These calculated values have been blurred a little, so none is exact.

Approximate r2SCAN+rVV10 with HSE06 band edges | a bilayer with MoxW1−xS2 (x = 0.5) on top of HfSeS (remark: this method failed a lab check: barrier for holes) | E_v(bottom layer) - E_v(top layer) | 0.0 eV
The approximate r²SCAN E_seg (relative to bulk GaAs) for Te in place of As at the interface of Al0.25Ga0.75As on GaAs(001) (0.78×10¹⁴ per cm²) is about 0.0 eV.
We report the approximate r2SCAN (VASP, unrelaxed) ΔE_seg (bulk reference) for As_Ge on the film side of the a-Ti0.62(Si,Ge)0.38/Si0.5Ge0.5 contact (sample 1, site 4, neighbors: 4 Ti + 1 Ge + 2 Si) as about -1.15 eV.
According to approximate r²SCAN, the ΔE for impurity transfer (bulk Si → bulk Si0.5Ge0.5) for substitutional B on Ge or Si sites at the Si0.5Ge0.5/Si(110) interface (incorporated dose: 1.19x10^14 at/cm2) (remark: the alloy is an ordered stand-in) equals -0.3 eV.
According to approximate r²SCAN, the free energy of grain boundary segregation for molybdenum in silver at 850 K equals about -0.12 eV.
Next is a bilayer with GaSe on top of GaS (remark: this method failed a lab check: barrier for holes), where approximate r2SCAN+rVV10 with HSE06 band edges puts the E_v(bottom layer) - E_v(top layer) at -0.59 eV.
Here the n-SBH change for B_Ge at the a-Ti0.50(Si,Ge)0.50/Si0.5Ge0.5 interface (layer 1, site 2, neighbors: 2 Ti + 2 Ge + 2 Si, sample 4) is given by approximate r2SCAN (VASP, relaxed) as about 0.11 eV.
According to approximate HSE06, the acceptor ionization energy (0/-) for F on O's site in cubic Sc2O3 (Ia-3) equals 5.78 eV.
Modelling boron at the silicon position paired with carbon at the silicon position (BSi–CSi) in β-N4Si3 with approximate HSE06, one finds that the pairing energy ((B_Si–C_Si)′′′ from B_Si′ + C_Si′′, energy cost of separating the pair) is about -0.79 eV.
